Rough figures, taken from calculations and perturbed at random

approximate HSE06 run on α-quartz SiO2 (space group P3_221), Na in an interstitial position adjacent to a S-for-O substitution finished: binding energy E_b ((S_O-Na_i)^0 formed from S_O^0 + Na_i^0, positive = bound) = -0.21 eV
approximate HSE06 run on zinc-blende GaAs, Se-for-As substitution adjacent to an O-for-As substitution (remark: the host may rearrange around O_As–Se_As(0)) finished: binding energy E_b (neutral defects, positive = bound) = 1.11 eV
approximate HSE06 run on monoclinic HfO2, Sc-for-Hf substitution adjacent to a Sc-for-Hf substitution (remark: the host may rearrange around Sc_Hf–Sc_Hf(+2); the host may rearrange around Sc_Hf(+1)) finished: binding energy E_b ((Sc_Hf-Sc_Hf)^+2 formed from Sc_Hf^+1 + Sc_Hf^+1, positive = bound) = 0.52 eV
approximate HSE06 run on wurtzite ZnO (space group P6_3mc), H in an interstitial position adjacent to H in an interstitial position finished: binding energy E_b ((H_i-H_i)^0 formed from H_i^+1 + H_i^+1 + 2 e⁻, positive = bound) = 0.46 eV
approximate HSE06 run on C (space group Fd-3m), P on C's site next to interstitial H finished: binding energy E_b ((P_C-H_i)^+1 formed from P_C^+1 + H_i^0, positive = bound) = -0.19 eV
approximate HSE06 run on monoclinic ZrO2, Ga-for-Zr substitution adjacent to a Cl-for-O substitution finished: binding energy E_b (neutral defects, positive = bound) = 5.92 eV
approximate HSE06 run on alpha-Al2O3, Cu in an interstitial position adjacent to a Zn-for-Al substitution (remark: Zn_Al–Cu_i can rearrange into a lower defect) finished: binding energy E_b (neutral defects, positive = bound) = 7.63 eV
approximate HSE06 run on hexagonal GaN, N self-interstitial adjacent to a Si-for-Ga substitution finished: binding energy E_b ((Si_Ga-N_i)^+2 formed from Si_Ga^+1 + N_i^+1, positive = bound) = -0.37 eV
approximate HSE06 run on N2 O1 Si2 (space group Cmc2_1), H in an interstitial position adjacent to a C-for-N substitution finished: binding energy E_b (neutral defects, positive = bound) = 4.62 eV
approximate HSE06 run on 4H-SiC (space group P6_3mc), N in an interstitial position adjacent to H in an interstitial position (remark: N_i can rearrange into a lower defect) finished: binding energy E_b ((H_i-N_i)^+1 formed from H_i^+1 + N_i^0, positive = bound) = 2.12 eV
approximate HSE06 run on diamond cubic Si (space group Fd-3m), N in an interstitial position adjacent to a N substitutional finished: binding energy E_b (E_F at the VBM, positive = bound) = 1.61 eV
approximate HSE06 run on bixbyite In2O3 (space group Ia-3), Ga on In's site next to N on O's site finished: binding energy E_b (neutral defects, positive = bound) = 0.17 eV
approximate HSE06 run on HfSiO4 (space group I41/amd), vacancy of Hf next to a vacancy of O (remark: v_Hf(-4) may not be converged) finished: binding energy E_b ((Vac_Hf-Vac_O)^-3 formed from Vac_Hf^-4 + Vac_O^+1, positive = bound) = 2.68 eV
approximate HSE06 run on w-AlN, Sc-for-Al substitution adjacent to a Hf-for-Al substitution finished: binding energy E_b (neutral defects, positive = bound) = 0.43 eV
approximate HSE06 run on zinc-blende GaSb, Zn-for-Ga substitution adjacent to a Zn-for-Ga substitution finished: binding energy E_b ((Zn_Ga-Zn_Ga)^-2 formed from Zn_Ga^-1 + Zn_Ga^-1, positive = bound) = -0.51 eV
approximate HSE06 run on beta-Si3N4, Ti-for-Si substitution adjacent to a Ge-for-Si substitution (remark: Ge_Si–Ti_Si(-3) has rearranged away from the named sites; some electrons of Ge_Si–Ti_Si(-3) may be the host's own) finished: binding energy E_b (E_F at the CBM, positive = bound) = -1.1 eV
approximate HSE06 run on 2H-MoS2, Ti-for-Mo substitution adjacent to an O-for-S substitution finished: binding energy E_b ((O_S-Ti_Mo)^0 formed from O_S^0 + Ti_Mo^0, positive = bound) = 0.44 eV
approximate HSE06 run on α-SnO (space group P4/nmm), F on O's site next to In on Sn's site finished: binding energy E_b (E_F at the VBM, positive = bound) = 0.84 eV
approximate HSE06 run on h-BN (space group P6_3/mmc), Si-for-B substitution adjacent to a C-for-B substitution finished: binding energy E_b ((C_B-Si_B)^+1 formed from C_B^+1 + Si_B^0, positive = bound) = -0.23 eV
approximate HSE06 run on CuAu-I ordered InGaAs2 (space group P-4m2), H in an interstitial position adjacent to a Be-for-Ga substitution, ordered alloy phase finished: binding energy E_b (E_F at midgap, positive = bound) = 0.47 eV
approximate HSE06 run on cuprite Cu2O, Zn-for-Cu substitution adjacent to a Zn-for-Cu substitution (remark: the host may rearrange around Zn_Cu–Zn_Cu(-1)) finished: binding energy E_b ((Zn_Cu-Zn_Cu)^-1 formed from Zn_Cu^-1 + Zn_Cu^0, positive = bound) = 1.3 eV
approximate HSE06 run on hexagonal La2O3 (space group P-3m1), Zr-for-La substitution adjacent to a Ge-for-La substitution finished: binding energy E_b ((Ge_La-Zr_La)^+2 formed from Ge_La^+1 + Zr_La^+1, positive = bound) = 0.37 eV
approximate HSE06 run on fluorite CaF2, H in an interstitial position adjacent to a Ca vacancy defect (remark: the host may rearrange around v_Ca–H_i(+1); the host may rearrange around v_Ca(0)) finished: binding energy E_b ((Vac_Ca-H_i)^+1 formed from Vac_Ca^0 + H_i^+1, positive = bound) = 1.22 eV
approximate HSE06 run on zinc-blende InP (space group F-43m), H in an interstitial position adjacent to a Se-for-P substitution finished: binding energy E_b ((Se_P-H_i)^0 formed from Se_P^+1 + H_i^-1, positive = bound) = 0.66 eV